Calculated results with some random noise added

compound & symmetry & case & method & remark & result \\
\hline
3C-SiC & F-43m & vanadium (V, which isn't a vacancy) on Si's site & approximate HSE06 & - & E(0/+1) - E$_{VBM}$ 1.65 eV \\
monoclinic HfO2 & - & Si on the Hf site beside Nb replacing a Hf atom & approximate HSE06 & - & position of the -2/-3 level above the VBM 5.5 eV \\
β-Si3N4 & - & nearest-neighbour pair of Si on the N sublattice and a vacancy on the N sublattice & approximate HSE06 & - & E(+2/+1) − E_VBM 1.63 eV \\
bulk hexagonal BN & - & B_N-H_i complex & approximate HSE06 & - & transition level above valence band (+1/0) 0.94 eV \\
α-Al2O3 & - & C_Al-Cl_O pair & approximate HSE06 & C_Al–Cl_O(-3) has rearranged away from the named sites; C_Al–Cl_O(-4) can rearrange into a lower defect; C_Al–Cl_O(-4) has rearranged away from the named sites; C_Al–Cl_O(-4) may not be converged; C_Al–Cl_O can rearrange into a lower defect & ε(-3/-4) referenced to the valence band edge 6.63 eV \\
α-quartz SiO2 & P3221 & complex of S at an O site and a K atom at an interstitial site & approximate HSE06 & S_O–K_i(+1) is lower with its parts further apart; the host may rearrange around S_O–K_i(-1) & +1/-1 ionization level above the VBM 6.23 eV \\
Hf0.5Zr0.5O2 in hafnia's polar orthorhombic form, with Hf and Zr in alternate (001) planes & - & substitutional strontium on the hafnium sublattice & approximate HSE06 & the host may rearrange around Sr_Hf(+1) & transition level for +1/0 relative to the VBM 0.83 eV \\
diamond (C) & - & S_C substitutional defect directly beside S at a site normally held by C & approximate HSE06 & S_C–S_C(+3) may not be converged & transition level above valence band (+3/+2) 0.25 eV \\